Machine-learning estimates, not calculations

According to ML-r2SCAN, W_Al bound to a nearest-neighbour Al vacancy carrying total charge -2 in θ-Al2O3 has a migration barrier of 2.95 eV.

According to ML-predicted HSE06, C on N's site next to interstitial N in wurtzite AlN (remark: shallow levels aren't counted) has a -2/-4 ionization level above the VBM of 5.53 eV.

According to ML-estimated HSE06, Li on Hf's site next to Zn on Hf's site in Hf0.5Zr0.5O2 in hafnia's polar orthorhombic form, with Hf and Zr in alternate (001) planes (remark: shallow levels aren't counted) has a thermodynamic charge transition level (+1/0) from the valence band of 0.73 eV.

At the ML-predicted HSE06 level, the +1 state of N_O–V_O pair in HfO2 in P21/c (monoclinic) shows a migration barrier of 2.32 eV.